Source of all values: a machine-learned model estimating the named method's output, not calculations or measurements. Some random noise has been added.

At the ML-predicted r2SCAN level, the work of separation (relaxed, with the impurity staying on whichever surface gives the lower energy) for the Sb(0001)/Ta2Si(101) (CuAl2 structure) interface after the addition of an amount of N equivalent to 2.00 ML (remark: not checked against measurements) is 0.11 J/m2.
Question: For Pb(111)/B-ended TaB2(0001) (aluminium diboride structure) with 13.5 atoms/nm² of B between film and substrate (remark: this method has passed no lab check, and failed one on pairs that react), what is the relaxed interfacial work of separation in ML-predicted r2SCAN+rVV10? Answer: 1.2 J/m².
Next is Pb(001) on WSi2(110) (molybdenum disilicide structure) with H at a dose of 5.0e14 cm^-2 where the two meet (remark: this method has passed no lab check, and failed one on pairs that react), where ML-predicted r2SCAN+rVV10 puts the relaxed adhesion energy (work per area to split the interface, minimized over which surface keeps the impurity) at about 0.8 J/m².
ML-predicted r2SCAN predicts the relaxed work of separation (impurity left on the energetically preferred surface) for CuAu(101) on Ni2Si(210) (Co2Si structure) with 6.4 atoms of B per square nanometre trapped beneath the film (remark: not checked against measurements) to be 2.26 J/m2.
Density functional theory with ML-predicted r2SCAN puts the separation energy per unit area (after relaxation, impurity kept on the side that minimizes the energy) for the Bi(0001)/BaO-ended BaTiO3(001) (cubic perovskite structure) stack with S at 5.4 atoms per nm² between the layers (remark: not checked against measurements) at 0.13 J/m².
Result for Ta(110)/HfO2(001) (tetragonal zirconia structure) with 7.9 atoms/nm² of H between film and substrate (remark: this method failed a lab check: a work of adhesion's change between two substrates), ML-predicted r2SCAN+rVV10 level, relaxed work of separation: 1.5 J/m².
